Approximate values from a learned model (not first-principles results)

We ran ML-r2SCAN meta-GGA on a Ba4 Lu1 O12 Ta2 Tl1(001) slab (space group I4_1/a) and found that its surface energy γ is 1.10 J/m².